Estimates for ideal, clean interfaces

## YIr₂ (100)/PdSe₂ (001) junction
estimated r²SCAN+rVV10 results
remark: this method failed a lab check: work of separation
ideal work of separation (W_sep): 2.66 J/m2

## Pnma Ni2Si(100) on P4/n SrBr2(100)
estimated r²SCAN+rVV10 results
remark: this method failed a lab check: work of separation
ideal work of separation (W_sep): 0.94 J/m2

## InBO₃ (101̄1)/Si₂N₂O (110) junction
estimated r²SCAN+rVV10 results
ideal work of separation (W_sep): 1.99 J/m2

## Ti₃O (101̄0)/FeNi₃ (100) junction
estimated r²SCAN+rVV10 results
ideal work of separation (W_sep): 4.77 J/m2

## Be (101̄0)/PdGe (111) junction
estimated r²SCAN+rVV10 results
ideal work of separation (W_sep): 2.82 J/m2

## Zr (101̄1)/tetragonal MoO₂ (101) junction
estimated r²SCAN+rVV10 results
ideal work of separation (W_sep): 4.25 J/m2

## LaInO₃ (100)/CoAl₂O₄ (110) junction
estimated r²SCAN+rVV10 results
ideal work of separation (W_sep): 3.02 J/m2

## trigonal SiO₂ (011̄1)/NdScO₃ (100) junction
estimated r²SCAN+rVV10 results
ideal work of separation (W_sep): 2.42 J/m2

## Nb₂GaC (0001)/AgBr (110) junction
estimated r²SCAN+rVV10 results
remark: this method failed a lab check: work of separation
ideal work of separation (W_sep): 2.21 J/m2

## TaTe₄ (100)/HfC (100) junction
estimated r²SCAN+rVV10 results
ideal work of separation (W_sep): 0.78 J/m2

## RbI (110)/rhombohedral InSe (0001) junction
estimated r²SCAN+rVV10 results
ideal work of separation (W_sep): 0.17 J/m2

## NbSe₃ (001)/Pt₂Ge (101̄0) junction
estimated r²SCAN+rVV10 results
ideal work of separation (W_sep): 1.16 J/m2

## TbN (100)/MgSe (100) junction
estimated r²SCAN+rVV10 results
ideal work of separation (W_sep): 0.66 J/m2

## P42/mnm MoO2(001) on Fm-3m Rb2TeCl6(100)
estimated r²SCAN+rVV10 results
remark: this method failed a lab check: work of separation
ideal work of separation (W_sep): 0.51 J/m2

## Pb₂OClF (001)/GaAs (110) junction
estimated r²SCAN+rVV10 results
ideal work of separation (W_sep): 0.7 J/m2

## Mo₃Si (111)/ZrCl₂ (0001) junction
estimated r²SCAN+rVV10 results
remark: this method failed a lab check: work of separation
ideal work of separation (W_sep): 0.63 J/m2